Estimated by a model fitted to DFT

estimated r²SCAN+rVV10 gives SrHfO3 (010) covered by UO3 (100) an ideal work of separation (W_sep) of 1.54 J m-2.
estimated r²SCAN+rVV10 gives TlInTe2 (110) covered by Ag (110) (remark: this method failed a lab check: work of separation) an ideal work of separation (W_sep) of 1.17 J m-2.
estimated r²SCAN+rVV10 predicts that Pt2Ge3 (100) covered by TaNi2 (001) has an ideal work of separation (W_sep) of 3.63 J m-2.
estimated r²SCAN+rVV10 predicts that Fm-3m Au(100) on Pm-3m Ti3AlC(111) has an ideal work of separation (W_sep) of 4.02 J m-2.
estimated r²SCAN+rVV10 predicts that I-43d Cu15Si4(110) on R-3m CuInO2(11-20) (remark: this method failed a lab check: work of separation) has an ideal work of separation (W_sep) of 1.88 J m-2.
estimated r²SCAN+rVV10 gives KMgH3 (110) covered by Xe (100) an ideal work of separation (W_sep) of 0.17 J m-2.
estimated r²SCAN+rVV10 gives ScTaO4 (010) covered by NiGe (001) (remark: this method failed a lab check: work of separation) an ideal work of separation (W_sep) of 0.72 J m-2.
estimated r²SCAN+rVV10 predicts that Ca (001)/SnO (001) (remark: this method failed a lab check: a work of adhesion's change between two substrates) has a separation work of 0.57 J m-2.
estimated r²SCAN+rVV10 predicts that HoN (100) covered by Al (111) (remark: this method failed a lab check: work of separation) has an ideal work of separation (W_sep) of 1.53 J m-2.
estimated r²SCAN+rVV10 predicts that BP (110) covered by SrSnO3 (001) has an ideal work of separation (W_sep) of 2.31 J m-2.
estimated r²SCAN+rVV10 predicts that Ru2Si (001) covered by YGa2 (10-11) has an ideal work of separation (W_sep) of 3.31 J m-2.
estimated r²SCAN+rVV10 gives P63/mmc Nb2GaC(0001) on P42/mnm SnO2(101) (remark: this method failed a lab check: work of separation) an ideal work of separation (W_sep) of 4.47 J m-2.
estimated r²SCAN+rVV10 gives Ba2PdF6 (100) covered by Li3TaO4 (001) an ideal work of separation (W_sep) of 1.09 J m-2.
estimated r²SCAN+rVV10 predicts that NbSe3 (001) covered by Ni3Si (110) has an ideal work of separation (W_sep) of 2.44 J m-2.
estimated r²SCAN+rVV10 predicts that Ti3Al (0001) covered by α-W (100) has an ideal work of separation (W_sep) of 5.13 J m-2.
estimated r²SCAN+rVV10 gives LiGa (111) covered by TiGa3 (112) an ideal work of separation (W_sep) of 1.3 J m-2.
estimated r²SCAN+rVV10 predicts that hexagonal MoTe2 (0001) covered by WSi2 (110) (remark: this method failed a lab check: work of separation) has an ideal work of separation (W_sep) of 0.82 J m-2.
estimated r²SCAN+rVV10 predicts that Ru (0001) covered by Pd2Si (11-21) has an ideal work of separation (W_sep) of 4.21 J m-2.
estimated r²SCAN+rVV10 gives YSi (111) covered by TaB (111) an ideal work of separation (W_sep) of 3.42 J m-2.
estimated r²SCAN+rVV10 predicts that SrTl (110) covered by TiTc (100) has an ideal work of separation (W_sep) of 2.28 J m-2.
estimated r²SCAN+rVV10 predicts that BaSb2O6 (10-11) covered by LaRu2 (110) (remark: this method failed a lab check: work of separation) has an ideal work of separation (W_sep) of 2.48 J m-2.
estimated r²SCAN+rVV10 gives Ga2AsP (100) [zincblende (110)] covered by Sr2Ru3O10 (10-1) (remark: this method failed a lab check: work of separation) an ideal work of separation (W_sep) of 2.19 J m-2.
estimated r²SCAN+rVV10 predicts that YB2 (10-11) covered by MgPd (110) has an ideal work of separation (W_sep) of 2.19 J m-2.
estimated r²SCAN+rVV10 predicts that Au (001)/BeO (10−10) (remark: this method failed a lab check: a work of adhesion's change between two substrates) has a separation work of 0.62 J m-2.